Values estimated by a neural network (not calculations)

ML-DFT (r2SCAN) run on N4SiSnZn2 (space group Pmn2_1) finished: maximum piezoelectric strain constant in shear = 6 pC/N